Surrogate-model predictions

compound; theory; remark; work of separation W_sep [J/m2]
Cmmm Nb5B6(010) grown on Pm-3m FeNi3(100); surrogate r2SCAN+rVV10; -; 4.86
P31c Si3N4(10-10) grown on Amm2 BaTiO3(010); surrogate r2SCAN+rVV10; -; 2.24
Fm-3m TaC(100) grown on P4/nmm Bi2OS2(001); surrogate r2SCAN+rVV10; this method failed a lab check: work of separation; 0.74
Fm-3m Pt(111) grown on R-3m Ba3Nb2O8(0001); surrogate r2SCAN+rVV10; this method failed a lab check: work of separation; 0.57
I4/mcm W5Si3(101) grown on C2/c Ta2O5(100); surrogate r2SCAN+rVV10; this method failed a lab check: work of separation; 1.85
Pm-3m Ni3Si(110) grown on I-42d SiO2(110); surrogate r2SCAN+rVV10; this method failed a lab check: work of separation; 1.9
Pm-3m MgAu(110) grown on Fd-3m NdMg2(110); surrogate r2SCAN+rVV10; -; 1.84
Im-3m Ta(110) on I4/m Ti4O5(100); surrogate r2SCAN+rVV10; -; 3.22
Pm-3m BaMoO3(111) grown on P-6m2 WC(10-10); surrogate r2SCAN+rVV10; -; 3.93
P6/mmm YCu5(10-10) grown on I-42d AgGaS2(110); surrogate r2SCAN+rVV10; this method failed a lab check: work of separation; 2.4
Pm-3m TiRu(110) grown on Fm-3m KI(100); surrogate r2SCAN+rVV10; this method failed a lab check: work of separation; 0.58
P-3m1 TiSe2(0001) grown on P6_3/mmc LiO(0001); surrogate r2SCAN+rVV10; this method failed a lab check: work of separation; 0.53
RuAl(110)–LiNbO3(11−20) (lithium niobate type) interface; surrogate r2SCAN+rVV10; this method failed a lab check: a work of adhesion's change between two substrates; 1.54
Pnnm PtO2(010) grown on Fm-3m CaF2(110); surrogate r2SCAN+rVV10; -; 0.43
Ibam V6Si5(011) grown on Cmcm ZrSi2(021); surrogate r2SCAN+rVV10; -; 2.8
P6_3/mmc AlTi4N3(0001) grown on P-3m1 Mg3Nb6O11(0001); surrogate r2SCAN+rVV10; this method failed a lab check: work of separation; 1.47